# Properties predicted by machine learning for possibly hypothetical materials (not calculations)

When C₁₄H₁₈CuW₄Au₁₀O₁₃ (P-1) is calculated with ML-r2SCAN+rVV10, the mean electron effective mass is 3.9 electron masses.
We ran ML-r2SCAN+rVV10 on C₁₁H₁₅N₃O₇ (P-1) and found that its mean electron effective mass is 8.8 electron masses.
When TiZrN2Te (P21/m) is calculated with ML-r²SCAN, the mean electron effective mass is 0.72 electron masses.
When SrZnLaTaO6 (Pc) is calculated with ML-r²SCAN, the mean electron effective mass is 2.77 electron masses.
We ran ML-r2SCAN+rVV10 on PtBa₅O₄Cl₆ (C2/c) and found that its mean electron effective mass is 7.3 electron masses.
When Sn₂KCsO₃ (R-3m) is calculated with ML-r2SCAN+rVV10, the mean electron effective mass is 0.48 electron masses.
We ran ML-r2SCAN+rVV10 on Hf₅Rb₄O₁₂ (R-3) and found that its mean electron effective mass is 1.00 electron masses.
When K₂YScH₂RuO₉ (P1) is calculated with ML-r²SCAN, the mean electron effective mass is 8.8 electron masses.
We ran ML-r²SCAN on OsK₃Tl₂O₆ (P-3m1) and found that its mean electron effective mass is 2.05 electron masses.
We ran ML-r2SCAN+rVV10 on C6H10F3N2·H2F (P1) and found that its mean electron effective mass is 3.3 electron masses.
We ran ML-r2SCAN+U on MnZnMg₁₄O₁₆ (Pmmm) and found that its mean electron effective mass is 0.35 electron masses.
We ran ML-r2SCAN+rVV10 on Bi₂Sr₃CaO (Cm) and found that its mean electron effective mass is 0.266 electron masses.
When C₇H₁₂I₂O₃ (P2₁/c) is calculated with ML-r2SCAN+rVV10, the mean electron effective mass is 5.1 electron masses.
When ErGa3Rh6O15 (Cm) is calculated with ML-r²SCAN, the mean electron effective mass is 1.34 electron masses.
When Sr₅Ba₂As₂O₄ (Ima2) is calculated with ML-r²SCAN, the mean electron effective mass is 0.38 electron masses.
When Ca2YTaO6 (I4/m) is calculated with ML-r²SCAN, the mean electron effective mass is 0.93 electron masses.
We ran ML-r²SCAN on Sc₂Se₃O₁₂ (R-3c) and found that its mean electron effective mass is 2.77 electron masses.
When Sc₂Mg₂Ge₂Te₆S (P3m1) is calculated with ML-r2SCAN+rVV10, the mean electron effective mass is 0.77 electron masses.
We ran ML-r²SCAN on TiNb(PO4)3 (R32) and found that its mean electron effective mass is 5.0 electron masses.
We ran ML-HSE06 with spin-orbit coupling where it matters, over all directions on Mg3Ga2Ge11Te7O21 (Pna21) (carriers: electrons) and found that its mean electron effective mass is 0.46 electron masses.
When Mg8Si3Ag8GeO20 (P4mm) is calculated with ML-r2SCAN+U, the mean electron effective mass is 0.48 electron masses.
We ran ML-r2SCAN+rVV10 on C₁₇H₁₆Sc₄Nb (Cc) and found that its mean electron effective mass is 5.9 electron masses.
When Ba6S7 (P21/m) is calculated with ML-r²SCAN, the mean electron effective mass is 0.76 electron masses.
When CoGaZr3O8 (P-1) is calculated with ML-r²SCAN, the mean electron effective mass is 4.6 electron masses.
When Si₂Ge₃S₃Cl₁₀ (Pmm2) is calculated with ML-r2SCAN+rVV10, the mean electron effective mass is 1.19 electron masses.
We ran ML-r2SCAN+U on Mn₂WO₄ (Pbcm) and found that its mean electron effective mass is 0.88 electron masses.
We ran ML-r²SCAN on Rb₃SO₄F (I4/mcm) and found that its mean electron effective mass is 0.49 electron masses.
We ran ML-r²SCAN on PrPoF (P-6m2) and found that its mean electron effective mass is 0.260 electron masses.
We ran ML-r2SCAN+U+rVV10 on Nb4Co6Si2BiO23 (Pc) and found that its mean electron effective mass is 9.2 electron masses.
When SnNiF₆ (P-1) is calculated with ML-r²SCAN, the mean electron effective mass is 0.63 electron masses.
We ran ML-r²SCAN on Pb₂LiB₅O₁₀ (P2₁/m) and found that its mean electron effective mass is 1.08 electron masses.
We ran ML-r²SCAN on BaSO₃ (Pm) and found that its mean electron effective mass is 1.96 electron masses.